Surrogate-model predictions for possibly hypothetical materials.

Calculations on a neutral N vacancy (VN) in Cr35Sn5N16 (P-4) (μ_N at the N-rich limit) with ML-DFT-r2SCAN yield a defect formation energy of 1.47 eV.